According to ML-r²SCAN, crystalline Al3Mo on amorphous Al2O3 with 2 O/nm² between them (remark: a learned potential made the glass; this method failed a lab check) has a Φ_m,eff of 3.82 eV. At the ML-r²SCAN level, CaPt/a-HfO2 (remark: a learned potential made the glass; this method failed a lab check) shows a Φ_m,eff of 3.39 eV. According to ML-r²SCAN, largely disordered RhTi on amorphous Al2O3 with 2 O/nm² between them (remark: a learned potential made the glass; this method failed a lab check) has a Φ_m,eff of 4.09 eV. According to ML-r²SCAN, PtSi3 on amorphous HfSiO4 with 7 O/nm² between them (remark: a learned potential made the glass; this method failed a lab check) has a Φ_m,eff of 4.35 eV. At the ML-r²SCAN level, Pb3W on amorphous ZrO2 (remark: a learned potential made the glass; this method failed a lab check) shows a Φ_m,eff of 4.16 eV. According to ML-r²SCAN, crystalline Bi3Cu/a-HfO2 (remark: a learned potential made the glass; this method failed a lab check) has a Φ_m,eff of 4.44 eV. According to ML-r²SCAN, PtZr/a-SiO2 (remark: a learned potential made the glass; this method failed a lab check) has a Φ_m,eff of 3.70 eV. According to ML-r²SCAN, Re3Ir/a-Al2O3 (remark: a learned potential made the glass; this method failed a lab check) has a Φ_m,eff of 4.50 eV.